1. NiFe4W3O16 (C2, monoclinic): ML-r2SCAN+U B0 182 GPa
2. MgWO4 (C2/m): ML-HSE06, on the structure from r2SCAN+U ε∞ 2.99
3. amorphous Si65B29Zr6 oxide: ML-r2SCAN+rVV10 (remark: a learned potential made the glass) tensile modulus 50.8 GPa
4. indium iodate (R-3, rhombohedral): ML-hybrid DFT (HSE06) ε∞ 3.67
5. Ir3Pt2P2 (I4/mmm, tetragonal), one platinum and one iridium atom with their lattice sites swapped, charge: 0: ML-r2SCAN+rVV10 formation energy of a pair of neighbouring anti-site defects 0.32 eV
6. BiScO3–SrZr0.25Ti0.75O3 heterointerface, pseudomorphic on AgNbO3(001): an ML model of a dielectric-dependent hybrid + spin-orbit coupling (remark: this method failed a lab check) conduction band discontinuity ΔEc (positive if higher in SrZr0.25Ti0.75O3) -0.75 eV
7. Pb(001)/LaScO3(010) interface: ML-r2SCAN+rVV10 (remark: this method failed a lab check) work of separation W_sep 0.94 J/m^2
8. NbBe/a-SiO2: ML-DFT (r2SCAN) (remark: a learned potential made the glass) unrelaxed work of separation 2.25 J/m^2
9. Ruddlesden–Popper Sr3Sn2O7 (Cmc2_1, orthorhombic): ML-DFT (r2SCAN) (remark: without LO-TO splitting) ω_max(Γ) 729 1/cm
10. Ca3Al2W2O12 (P1), neutral O vacancy, O-rich: ML-DFT (r2SCAN) formation energy E_f 5.62 eV
11. RbBaSb (Pnma), (001) surface: ML-r2SCAN+rVV10 γ_surf 0.44 J/m^2
12. Er9Nb2Au3C3N2 (P3): ML-DFT (r2SCAN) heat of formation -0.92 eV atom⁻¹